Estimates for ideal, clean interfaces

According to ML-r2SCAN+rVV10, P4/mmm FePt(001) on Pm-3m TmIn3(110) has a work of interfacial separation of 3 J/m^2. According to ML-r2SCAN+rVV10, a Pb(111)/LaInO<sub>3</sub>(010) stack (remark: this method failed a lab check: a work of adhesion's change between two substrates) has a work of separation (WoS) of 1.8 J/m^2. At the ML-r2SCAN+rVV10 level, I41md TaP(001) on Fd-3m PrPt2(111) shows a work of interfacial separation of 3.9 J/m^2. At the ML-r2SCAN+rVV10 level, Pm-3m ZrIr3(100) on R-3m TlBiS2(10-11) (remark: this method failed a lab check: work of separation) shows a work of interfacial separation of 2.5 J/m^2. According to ML-r2SCAN+rVV10, a film of hexagonal Ti(10-10) on scheelite ZrGeO<sub>4</sub>(001) (remark: this method failed a lab check: work of separation) has a work of interfacial separation of 3.2 J/m^2. According to ML-r2SCAN+rVV10, a film of tetragonal Bi<sub>2</sub>O<sub>2</sub>Te(112) on trigonal SnSe<sub>2</sub>(0001) has a work of interfacial separation of 0.4 J/m^2. According to ML-r2SCAN+rVV10, Pm-3n Nb3Ge(100) on P63/mmc Ti(0001) has a work of interfacial separation of 4.3 J/m^2. At the ML-r2SCAN+rVV10 level, P42/mnm TiO2(100) on Pnma ThSe2(101) shows a work of interfacial separation of 0.7 J/m^2. According to ML-r2SCAN+rVV10, a film of hexagonal Nb<sub>2</sub>AlC(0001) on cubic Cs<sub>2</sub>SnCl<sub>6</sub>(111) (remark: this method failed a lab check: work of separation) has a work of interfacial separation of 1.9 J/m^2. According to ML-r2SCAN+rVV10, Im-3m Ta(100) on P-3m1 Sc2C(0001) has a work of interfacial separation of 2.6 J/m^2. According to ML-r2SCAN+rVV10, a film of cubic CeO<sub>2</sub>(110) on orthorhombic ZnGeN<sub>2</sub>(010) has a work of interfacial separation of 1.5 J/m^2. At the ML-r2SCAN+rVV10 level, a film of bcc Cs(100) on cubic HfO<sub>2</sub>(111) (remark: this method failed a lab check: work of separation) shows a work of interfacial separation of 0.6 J/m^2. At the ML-r2SCAN+rVV10 level, a film of α-Ga(100) on trigonal SrMg<sub>2</sub>As<sub>2</sub>(0001) (remark: this method failed a lab check: work of separation) shows a work of interfacial separation of 1 J/m^2. At the ML-r2SCAN+rVV10 level, a film of rhombohedral NiTiO<sub>3</sub>(10-11) on orthorhombic GeF<sub>2</sub>(101) shows a work of interfacial separation of 1.5 J/m^2. According to ML-r2SCAN+rVV10, a film of body-centered cubic Na(100) on orthorhombic ScSi(111) has a work of interfacial separation of 0.8 J/m^2. At the ML-r2SCAN+rVV10 level, a film of TiAl3-type NbGa<sub>3</sub>(001) on D0a Cu<sub>3</sub>Al(021) shows a work of interfacial separation of 2.9 J/m^2.